Estimated by a model fitted to DFT

film of tetragonal Ta5Si3(211) on orthorhombic Zr3AlN(001)
functional: ML-r²SCAN+rVV10
work of separation: 3.52 J/m²

film of rhombohedral Ni3S2(10-11) on orthorhombic Pd3Te2(110)
functional: ML-r²SCAN+rVV10
work of separation: 1.22 J/m²